Surrogate-model predictions

At the ML-predicted r2SCAN level, Fe_Hf + V_Hf complex carrying total charge -5 in HfO2 (polar orthorhombic) shows a migration energy of 2.41 eV.
According to surrogate HSE06, substitutional Hf on the Zr site adjacent to a single B atom replacing Zr in monoclinic ZrO2 (remark: shallow levels aren't counted) has a +1/0 thermodynamic level below the CBM of 4.52 eV.
At the ML-HSE06 level, a nearest-neighbor pair of a vacant Al site and a Sb_Al substitution in α-Al2O3 (R-3c) shows a binding energy (Fermi level at the valence band's top) of -0.63 eV.
According to ML-predicted HSE06, a nearest-neighbor pair of substitutional P on the C sublattice and Cl in place of one Si atom in 4H-SiC has a charge-conserving binding energy for Cl_Si(-1) + P_C(+1) → Cl_Si–P_C(0) of 1.62 eV.